Estimated by a model fitted to DFT

ML-HSE06 run on monoclinic HfO2 [P21/c], complex of one K atom in an interstitial position and Ca at a site normally held by Hf at nearest-neighbour separation finished: binding energy evaluated at the host's own trapped hole's level = 0.39 eV